Q: What does ML-DFT-r2SCAN give for Ca2AgAu (space group Amm2)?
A: The plasma energy is 4.88 eV.

Q: What does ML-DFT-r2SCAN give for LaSe2P2 (space group P4/nmm)?
A: The plasma energy is 5.33 eV.

Q: What does ML-DFT-r2SCAN give for Mg4Pd7Ga6 (space group No. 229)?
A: The plasma energy is 4.73 eV.

Task: estimate the ML-DFT-r2SCAN result for ScZnRuPt (space group No. 99).
Answer: plasma energy 5.09 eV

Q: What does ML-DFT-r2SCAN give for Cu5Ge (space group Cmmm)?
A: The plasma energy is 7.82 eV.

Q: What does ML-DFT-r2SCAN give for Sr2AlFe2CuAu3 (space group No. 147)?
A: The plasma energy is 2.78 eV.

Q: What does ML-DFT-r2SCAN give for Zr8Fe2Pd (space group No. 12)?
A: The plasma energy is 2.15 eV.

Task: estimate the ML-DFT-r2SCAN result for Zr5Mn4In (space group C2221).
Answer: plasma energy 1.98 eV

Q: What does ML-DFT-r2SCAN give for Er32MnSi7Te21S3 (space group No. 7)?
A: The plasma energy is 1.70 eV.

Task: estimate the ML-DFT-r2SCAN result for FeNiAl2 (space group No. 166).
Answer: plasma energy 3.09 eV

Q: What does ML-DFT-r2SCAN give for ScTm6Zn (space group No. 38)?
A: The plasma energy is 1.84 eV.

Task: estimate the ML-DFT-r2SCAN result for Ca3In2Al (space group Cmmm).
Answer: plasma energy 5.83 eV

Q: What does ML-DFT-r2SCAN give for InAl3Bi (space group No. 12)?
A: The plasma energy is 6.57 eV.

Task: estimate the ML-DFT-r2SCAN result for Ta4AuC2S (space group No. 187).
Answer: plasma energy 4.26 eV

Q: What does ML-DFT-r2SCAN give for Ti4Fe5Ga (space group No. 123)?
A: The plasma energy is 3.26 eV.

Q: What does ML-DFT-r2SCAN give for Ti8Ru3Pd (space group No. 123)?
A: The plasma energy is 3.60 eV.

Q: What does ML-DFT-r2SCAN give for MnZnAg5Bi2 (space group No. 15)?
A: The plasma energy is 3.81 eV.

Q: What does ML-DFT-r2SCAN give for Mg3Co2Si (space group Fd-3m)?
A: The plasma energy is 2.22 eV.

Task: estimate the ML-DFT-r2SCAN result for Nb3FeCo2Ni (space group Ama2).
Answer: plasma energy 2.05 eV

Task: estimate the ML-DFT-r2SCAN result for Sr3Pd8Cu (space group No. 38).
Answer: plasma energy 2.98 eV

Q: What does ML-DFT-r2SCAN give for MnBePtAl (space group No. 119)?
A: The plasma energy is 4.07 eV.

Q: What does ML-DFT-r2SCAN give for Y3Rh4P4 (space group No. 217)?
A: The plasma energy is 1.96 eV.

Task: estimate the ML-DFT-r2SCAN result for WCuSi2 (space group P21/m).
Answer: plasma energy 3.50 eV

Task: estimate the ML-r2SCAN+rVV10 result for RbNpS3 (space group No. 221).
Answer: plasma energy 1.92 eV

Task: estimate the ML-DFT-r2SCAN result for LaY2Au2 (space group No. 127).
Answer: plasma energy 2.88 eV

Task: estimate the ML-DFT-r2SCAN result for Ba2Ir3FeGe4 (space group No. 11).
Answer: plasma energy 2.23 eV

Q: What does ML-r2SCAN+rVV10 give for YAg2 (space group No. 225)?
A: The plasma energy is 4.85 eV.

Q: What does ML-DFT-r2SCAN give for Cr3Fe9Ni12PdPt3 (space group No. 46)?
A: The plasma energy is 3.08 eV.

Q: What does ML-DFT-r2SCAN give for Mg4Mn3Co3Ge4 (space group No. 132)?
A: The plasma energy is 2.49 eV.

Task: estimate the ML-DFT-r2SCAN result for VZrRhCo (space group P4mm).
Answer: plasma energy 3.47 eV

Q: What does ML-r2SCAN+rVV10 give for iridium ditelluride (space group No. 2)?
A: The plasma energy is 2.93 eV.

Task: estimate the ML-DFT-r2SCAN result for BaCu6Zn6 (space group Pmma).
Answer: plasma energy 4.84 eV